Surrogate-model predictions

compound, case, theory, remark, result
SiC, "interstitial In in charge state +3, 3C", surrogate r2SCAN, -, rate-limiting migration barrier 3.37 eV
wurtzite GaN, nearest-neighbour configuration of a single O atom replacing N and Ti on the Ga sublattice, ML-HSE06, shallow levels aren't counted, thermodynamic charge transition level (+2/+1) from the valence band 2.03 eV